Compound & Symmetry & Method & Remark & Predicted band gap [eV] \\
\hline
N₄Zr₃ & I4̄3d & ML-GW (G0W0@r²SCAN) & - & 1.6 \\
C5H4N2O4Zn & P21/c & ML-HSE06 & - & 4.4 \\
NiSe₃₆W₁₇ & P6̄m2 & ML-HSE06+D3 & - & 0.3 \\
Li₃Na₃O₆Y₂ & Cmmm & ML-DD-r²SCANH with spin-orbit coupling & - & 6.7 \\
YInP2 & P21/c & ML-HSE06 & - & 1.3 \\
Ba8LaNd3Sb4O24 & P-1 & ML-HSE06 & 4f levels left out & 5.6 \\
Fe₁₇Na₁₃O₃₂ & I4̄ & ML-HSE06 & - & 2.9 \\
Sc3InCoPdPt2 & R3m & ML-HSE06 & - & 0.0 \\
BiS₁₂V₇ & Im3̄ & ML-HSE06 & - & 0.2 \\
C₂H₁₆Al₉N & P2₁ & ML-HSE06 & - & 4.5 \\
La₁₄O₄₅Si₆Ti₆ & P4₂/mnm & ML-HSE06 & - & 4.5 \\
Pa₂Se₅ZnZr & Cmc2₁ & ML-HSE06 & - & 0.0 \\
NbNi₂O₆ & P3̄1m & ML-HSE06 & - & 0.0 \\
Li₂MgSiTe₄ & I4̄2m & ML-DD-r²SCANH with spin-orbit coupling & - & 2.5 \\
Sb3Ru3SnP2 & I4mm & ML-HSE06 & - & 0.0 \\
Mn₃O₁₄P₄Sr & P2₁/c & ML-HSE06 & - & 5.3 \\
BiSb3Pd4O8 & I4/mmm & ML-HSE06 & - & 0.0 \\
Ge₂O₄₈PbTi₂₁ & C2 & ML-HSE06 & - & 3.6 \\
C₈CaK₁₈N₁₆O₆ & P1̄ & ML-HSE06 & - & 3.7 \\
Br₉Cs₃Ge₂Sr & P3̄m1 & ML-HSE06 & - & 2.8 \\
DyH₃O₃ & Cm & ML-HSE06 & 4f levels left out & 5.7 \\
SeSi₂Te₅Tl₄ & P1̄ & ML-DD-r²SCANH with spin-orbit coupling & - & 1.3 \\
CuKO₁₂U₂V₂ & P2₁/c & ML-HSE06 & - & 2.5 \\
HoNaS₄Si & P2₁2₁2₁ & ML-HSE06 & 4f levels left out & 3.8 \\
Ba₃CsNb₃O₁₃RbRh & Cmcm & ML-HSE06 & - & 2.1 \\
HgZnSeS & I212121 & ML-DD-r²SCANH with spin-orbit coupling & - & 1.3 \\
Ba3CaS4 & P4/mmm & ML-HSE06 & - & 3.0 \\
BaCa7Ta8O28 & C2 & ML-GW (G0W0@r²SCAN) & - & 6.2 \\
Bi₂Pd₂Sr & I4/mmm & ML-HSE06 & - & 0.0 \\
Mg16Nb31VO96 & P1 & ML-HSE06 & - & 4.3 \\
Y7PS5 & Cmcm & ML-HSE06 & - & 0.0 \\
Bi₂IO₄Sc & P4/mmm & ML-HSE06 & - & 2.2 \\